Machine-learning estimates for real and hypothetical materials.

We ran ML-r2SCAN with HSE06 band edges on Si on the Al site in Y2ScAlO6 [P21/c, No. 14] (remark: further charges may be stable) and found that its (+/0) donor level above the valence band is 5.60 eV. When an O self-interstitial in BaZr(PO4)2 [P-1, No. 2] is calculated with ML-HSE06 hybrid DFT (remark: further charges may be stable), the (+/0) donor level above the valence band is 1.65 eV. We ran ML-DD-RSH-CAM on antisite Al on the C sublattice in YAl3C3 [P63/mmc, No. 194] (remark: further charges may be stable) and found that its (+/0) donor level above the valence band is 0.39 eV. We ran ML-HSE06 hybrid DFT on interstitial O in Mg10Mn3O16 [C2/m] (remark: further charges may be stable) and found that its (+/0) donor level above the valence band is 1.12 eV. We ran ML-HSE06 hybrid DFT on Mg on the Y site in YAgSe2 [P212121, No. 19] (remark: further charges may be stable) and found that its (+/0) donor level above the valence band is 0.01 eV. When Se on the As site in GaAs (gallium arsenide) [P63mc, No. 186] is calculated with ML-HSE06 hybrid DFT (remark: further charges may be stable), the (+/0) donor level above the valence band is 1.34 eV. We ran ML-r2SCAN with HSE06 band edges on an As self-interstitial in InAl7As8 [F-43m, No. 216] (remark: further charges may be stable) and found that its (+/0) donor level above the valence band is 0.84 eV. When Na on Cu's site in CuBO2 [I-42d] is calculated with ML-r2SCAN with HSE06 band edges (remark: further charges may be stable), the (+/0) donor level above the valence band is 0.54 eV. When In on the Cd site in CsErCdTe3 [Cmcm, No. 63] is calculated with ML-r2SCAN with HSE06 band edges (remark: further charges may be stable; 4f levels left out), the (+/0) donor level above the valence band is 1.40 eV. When a Cd self-interstitial in LaCdAsO [P4/nmm, No. 129] is calculated with ML-r2SCAN with HSE06 band edges (remark: further charges may be stable), the (+/0) donor level above the valence band is 1.04 eV. When Mo on Ta's site in SrGaTaO5 [C2/c] is calculated with ML-HSE06 hybrid DFT (remark: further charges may be stable), the (+/0) donor level above the valence band is 3.19 eV. When Ag on the O site in MgZn7O8 [P3m1, No. 156] is calculated with ML-HSE06 hybrid DFT (remark: further charges may be stable), the (+/0) donor level above the valence band is 2.06 eV. We ran ML-DD-RSH-CAM on W on Ta's site in YTaO4 [C2/c] (remark: further charges may be stable) and found that its (+/0) donor level above the valence band is 4.25 eV. We ran ML-HSE06 hybrid DFT on a S vacancy in Ge3S3N2 [C2/m, No. 12] (remark: further charges may be stable) and found that its (+/0) donor level above the valence band is 0.76 eV. When interstitial Li in Cu2CaGeTe4 [I-42m, No. 121] is calculated with ML-r2SCAN+rVV10 with HSE06 band edges (remark: further charges may be stable), the (+/0) donor level above the valence band is 1.01 eV. We ran ML-HSE06 hybrid DFT on Sr on the Ag site in BaAg2O2 [I41/amd, No. 141] (remark: further charges may be stable) and found that its (+/0) donor level above the valence band is 2.78 eV. We ran ML-HSE06 hybrid DFT on Ca on the Ag site in Cs2Ag4S3 [C2/m, No. 12] (remark: further charges may be stable) and found that its (+/0) donor level above the valence band is 0.99 eV. When F on O's site in K2Ca6Si4O15 [P2/c] is calculated with ML-DD-RSH-CAM (remark: further charges may be stable), the (+/0) donor level above the valence band is 7.44 eV. We ran ML-HSE06 hybrid DFT on a Zn self-interstitial in Zn4Hg3Se7 [Pmn21, No. 31] (remark: further charges may be stable) and found that its (+/0) donor level above the valence band is 1.14 eV. When Al on the Zn site in ZnCN2 (zinc cyanamide) [I-42d, No. 122] is calculated with ML-r2SCAN with HSE06 band edges (remark: further charges may be stable), the (+/0) donor level above the valence band is 3.61 eV. We ran ML-HSE06 hybrid DFT on N on Ti's site in Pb2Ti3O8 [C2/m] (remark: further charges may be stable) and found that its (+/0) donor level above the valence band is 0.50 eV. We ran ML-r2SCAN with HSE06 band edges on Zr on the Y site in SrY2O4 (strontium yttrium oxide) [Cmcm, No. 63] (remark: further charges may be stable) and found that its (+/0) donor level above the valence band is 4.36 eV. When vanadium on the Mg site in Mg4Te3S [Pmn21, No. 31] is calculated with ML-r2SCAN+rVV10 with HSE06 band edges (remark: further charges may be stable), the (+/0) donor level above the valence band is 1.37 eV. We ran ML-HSE06 hybrid DFT on Y on the Cd site in Cu2CdSiTe2Se2 [Fmm2, No. 42] (remark: further charges may be stable) and found that its (+/0) donor level above the valence band is 1.16 eV. We ran ML-r2SCAN+rVV10 with HSE06 band edges on a Cu vacancy in K2ScCuP2 [P-4m2, No. 115] (remark: further charges may be stable) and found that its (+/0) donor level above the valence band is 0.08 eV. We ran ML-r2SCAN+rVV10 with HSE06 band edges on Ga on Mg's site in MgHgTe2 [I-42d] (remark: further charges may be stable) and found that its (+/0) donor level above the valence band is 1.59 eV. We ran ML-HSE06 hybrid DFT on Na on the O site in Ge(TeO3)2 [P21/c, No. 14] (remark: further charges may be stable) and found that its (+/0) donor level above the valence band is 3.38 eV. We ran ML-DD-RSH-CAM on antisite N on the Fe sublattice in RaFeN3 [Cmcm, No. 63] (remark: further charges may be stable) and found that its (+/0) donor level above the valence band is 0.84 eV. When interstitial H in Li4CaBi2 [R-3m, No. 166] is calculated with ML-DD-RSH-CAM (remark: further charges may be stable), the (+/0) donor level above the valence band is 0.06 eV. When C on S's site in W7Te2S12 [Pnma] is calculated with ML-HSE06 hybrid DFT (remark: further charges may be stable), the (+/0) donor level above the valence band is 0.06 eV. We ran ML-r2SCAN with HSE06 band edges on Sn on the In site in InPO4 (indium phosphate) [C2/c, No. 15] (remark: further charges may be stable) and found that its (+/0) donor level above the valence band is 3.80 eV. We ran ML-r2SCAN with HSE06 band edges on Sb on the Sn site in Cu2CdSnSe2S2 [Fmm2, No. 42] (remark: further charges may be stable) and found that its (+/0) donor level above the valence band is 0.66 eV.